Output of a DFT surrogate for real and hypothetical materials.

When BBiIrO₅ (space group C2/c, no. 15) is calculated with ML-r2SCAN+U, the lowest plasma frequency is 0.60 eV.
When MgPd₃Ru (space group Cc, no. 9) is calculated with ML-r²SCAN, the lowest plasma frequency is 2.58 eV.
When Ca₄Si₆Zn₅ (space group Cmc2₁, no. 36) is calculated with ML-r²SCAN, the lowest plasma frequency is 0.75 eV.
We ran ML-r²SCAN on Au₆In₆La₂PSn (space group P4̄m2, no. 115) and found that its lowest plasma frequency is 2.33 eV.